Machine-learning estimates, not calculations

fcc Rh (100)/cubic Cs2TeCl6 (100) junction; ML-predicted r²SCAN+rVV10 (remark: this method failed a lab check: work of separation); interfacial work of separation: 0.4 J m-2
cubic SrTiO3 (100)/rhombohedral SrCN2 (01-12) junction; ML-predicted r²SCAN+rVV10; interfacial work of separation: 1.1 J m-2
P63/mmc Zn(0001) on P42/nmc Nb4O5(201); ML-predicted r²SCAN+rVV10; interfacial work of separation: 1.3 J m-2
TaN (10-11) (P-62m)/tetragonal Ga2AsP (100) [zincblende (110)] junction; ML-predicted r²SCAN+rVV10 (remark: this method failed a lab check: work of separation); interfacial work of separation: 1.8 J m-2
AlB2-type ThNi2 (10-11)/rutile RuO2 (100) junction; ML-predicted r²SCAN+rVV10; interfacial work of separation: 3.7 J m-2
trigonal PtSe2 (0001)/β-Mg2Si (110) junction; ML-predicted r²SCAN+rVV10 (remark: this method failed a lab check: work of separation); interfacial work of separation: 0.6 J m-2
WC-type MoP (10-11)/monoclinic TiO (001) junction; ML-predicted r²SCAN+rVV10; interfacial work of separation: 2.7 J m-2
Fm-3m VN(100) on R-3m NaYS2(10-14); ML-predicted r²SCAN+rVV10 (remark: this method failed a lab check: work of separation); interfacial work of separation: 0.6 J m-2
P6/mmm LaGa2(0001) on P63mc CdSe(0001)A; ML-predicted r²SCAN+rVV10 (remark: this method failed a lab check: work of separation); interfacial work of separation: 1.8 J m-2
marcasite-type OsSb2 (101)/orthorhombic Ag2GeS3 (100) junction; ML-predicted r²SCAN+rVV10; interfacial work of separation: 0.9 J m-2
fluorite-type DyH2 (111)/α-CdP2 (100) junction; ML-predicted r²SCAN+rVV10 (remark: this method failed a lab check: work of separation); interfacial work of separation: 1.1 J m-2
P63/mmc Cr2AlC(0001) on Fm-3m Co2FeSi(110); ML-predicted r²SCAN+rVV10; interfacial work of separation: 5.4 J m-2
trigonal IrGe4 (0001)/orthorhombic ZnGeN2 (100) junction; ML-predicted r²SCAN+rVV10 (remark: this method failed a lab check: work of separation); interfacial work of separation: 2.2 J m-2
Mg(0001) on MgB2(10−11) (aluminium diboride structure); ML-predicted r²SCAN+rVV10 (remark: this method has passed no lab check, and failed one on pairs that react); interfacial work of separation: 1.8 J m-2
P6/mmm TiB2(10-11) on Fm-3m LiF(100); ML-predicted r²SCAN+rVV10 (remark: this method failed a lab check: work of separation); interfacial work of separation: 0.7 J m-2
cubic CeO2 (111)/scheelite-type CaZnF4 (112) junction; ML-predicted r²SCAN+rVV10; interfacial work of separation: 1.4 J m-2
tetragonal Ba2CaWO6 (110)/zinc-blende ZnTe (100) junction; ML-predicted r²SCAN+rVV10; interfacial work of separation: 1.2 J m-2
tetragonal MnIr (101)/cubic CoSi (111) junction; ML-predicted r²SCAN+rVV10; interfacial work of separation: 4 J m-2
hexagonal WSe2 (0001)/fluorite ThO2 (111) junction; ML-predicted r²SCAN+rVV10; interfacial work of separation: 0.4 J m-2
tetragonal Ti3Ge (110)/cubic HfO2 (110) junction; ML-predicted r²SCAN+rVV10 (remark: this method failed a lab check: work of separation); interfacial work of separation: 2.2 J m-2
cubic YPt3 (111)/WC-type ZrTe (10-11) junction; ML-predicted r²SCAN+rVV10; interfacial work of separation: 3.2 J m-2
L12 Ni3Si (110)/hexagonal Dy (10-10) junction; ML-predicted r²SCAN+rVV10; interfacial work of separation: 3.9 J m-2
hexagonal PtSn (10-11)/trigonal BaMg2As2 (0001) junction; ML-predicted r²SCAN+rVV10 (remark: this method failed a lab check: work of separation); interfacial work of separation: 1.8 J m-2
cubic Fe (111)/hexagonal WN (10-10) junction; ML-predicted r²SCAN+rVV10; interfacial work of separation: 2.9 J m-2
body-centered tetragonal In (101)/pyrite-type PdAs2 (111) junction; ML-predicted r²SCAN+rVV10; interfacial work of separation: 1.7 J m-2
hcp Os (0001)/ferroelectric orthorhombic HfO2 (110) junction; ML-predicted r²SCAN+rVV10 (remark: this method failed a lab check: work of separation); interfacial work of separation: 2 J m-2
trigonal MgCl2 (0001)/rhombohedral RbSmSe2 (10-14) junction; ML-predicted r²SCAN+rVV10; interfacial work of separation: 0.2 J m-2
tetragonal Y2BiO2 (001)/fcc Co (111) junction; ML-predicted r²SCAN+rVV10; interfacial work of separation: 2.7 J m-2
L10 NbIr (110)/fcc Pb (100) junction; ML-predicted r²SCAN+rVV10; interfacial work of separation: 2.4 J m-2
I4/mmm MoSi2(110) on I4/mmm Bi2O2Se(101); ML-predicted r²SCAN+rVV10 (remark: this method failed a lab check: work of separation); interfacial work of separation: 0.9 J m-2
hexagonal TaB2 (10-12)/rock-salt LiF (100) junction; ML-predicted r²SCAN+rVV10 (remark: this method failed a lab check: work of separation); interfacial work of separation: 0.9 J m-2
CsCl-type TbZn (100)/rhombohedral Ba2NF (01-12) junction; ML-predicted r²SCAN+rVV10 (remark: this method failed a lab check: work of separation); interfacial work of separation: 1.2 J m-2